At the ML-r²SCAN+rVV10 level, amorphous Si46C40H14 at 2.102 g/cm³ (remark: a learned potential made the glass) shows a modulus of elasticity in tension of 133 GPa.
According to ML-r²SCAN+rVV10, amorphous Zr$_{0.66}$Nb$_{0.29}$Sr$_{0.05}$O$_{2.1}$ (remark: a learned potential made the glass) has a modulus of elasticity in tension of 116 GPa.